Properties predicted by machine learning for real and hypothetical materials (not calculations):

* GdPd2O4 in Pmm2: ML-r²SCAN ΔHf -1.7 eV atom⁻¹
* NbMn₂Ni₄Al in Cmme: ML-r²SCAN ΔHf -0.3 eV atom⁻¹
* B₂H₅C₂ in R3m: ML-r²SCAN ΔHf -0.1 eV atom⁻¹
* LaScNi₆Pt₄ in C2/m: ML-r2SCAN+rVV10 ΔHf -0.5 eV atom⁻¹